Estimated by a model fitted to DFT

formula, symmetry, system, method, remark, result
beta-silicon nitride, -, nearest-neighbor Hf_Si–P_Si pair, surrogate HSE, -, binding energy for Hf_Si (q = 0) + P_Si (q = +1) -> (Hf_Si–P_Si) (q = +1) (positive means attraction) 0.27 eV
h-boron nitride, -, nearest-neighbor Ga_N–Lu_B pair, surrogate HSE, -, binding energy for Fermi energy at the conduction band edge (positive means attraction) 1.33 eV
AlN, P63mc, "Se migration by the vacancy mechanism, wurtzite, on N's site, paired with a vacancy of N, charge 0", ML-predicted r²SCAN, -, migration barrier 5.24 eV
IGZO, "P2/m, monoclinic", "nearest-neighbor Ga_Zn–Sb_Zn pair, an ordered alloy", ML-predicted HSE, -, binding energy for Ga_Zn (q = +1) + Sb_Zn (q = +3) -> (Ga_Zn–Sb_Zn) (q = +4) (positive means attraction) -1.02 eV
α-alumina, "R-3c, rhombohedral", carbon replacing oxygen adjacent to an interstitial vanadium atom, ML-HSE, shallow levels aren't counted, ε(-/2-) − E_v 7.66 eV
bixbyite scandium oxide, -, "interstitial vanadium diffusion, triply positive", ML-HSE, -, migration barrier 1.93 eV
zinc-blende AlAs, F-43m, vacancy of As next to interstitial Li, surrogate HSE, shallow levels aren't counted, ε(2+/0) − E_v 0.9 eV
monoclinic ZrO2, P21/c, S on O's site next to a vacancy of O, surrogate HSE, -, binding energy for S_O (q = 0) + V_O (q = 0) -> (S_O–V_O) (q = 0) (positive means attraction) 0.26 eV
4H-silicon carbide, -, arsenic replacing carbon adjacent to vanadium replacing silicon, surrogate HSE, shallow levels aren't counted, ε(2+/+) − E_v 0.66 eV
polar orthorhombic hafnium oxide, "Pca21, orthorhombic", nearest-neighbor Ag_Hf–Mg_Hf pair, estimated HSE, -, binding energy for Fermi energy at the conduction band edge (positive means attraction) -0.73 eV
wurtzite gallium nitride, -, nearest-neighbor Sc_Ga–Ta_Ga pair, ML-predicted HSE, -, binding energy for Fermi energy at the conduction band edge (positive means attraction) 0.28 eV
zincblende ZnSe, "F-43m, #216", boron-for-zinc substitution paired with a lithium-for-zinc substitution, surrogate HSE, -, binding energy for neutral defects (positive means attraction) 2.94 eV
bixbyite In2O3, Ia-3, Ag on In's site next to Na on In's site, estimated HSE, -, binding energy for Ag_In (q = 0) + Na_In (q = 0) -> (Ag_In–Na_In) (q = 0) (positive means attraction) 1.21 eV
tetragonal tin monoxide, -, "In_i diffusion, singly positive", ML-predicted r²SCAN, -, migration barrier 0.64 eV
ordered Hf0.5Zr0.5O2, "Pc, monoclinic", "nearest-neighbor Ca_Hf–La_Zr pair, an ordered alloy", ML-estimated HSE, shallow levels aren't counted, ε(-/3-) − E_v 1.45 eV
α-quartz GeO2, P3121, Mg on Ge's site next to interstitial H, surrogate HSE, shallow levels aren't counted, ε(+/0) − E_v 1.85 eV